Formula	Method	Remark	Conduction band lineup (In0.3125Al0.6875As measured from In0.9375Ga0.0625As) [eV]
InxGa1−xAs (x = 0.9375)/InxAl1−xAs (x = 0.3125) heterojunction, coherently strained to (001)-oriented InP	ML-HSE06 + SOC	this method failed a lab check	1.0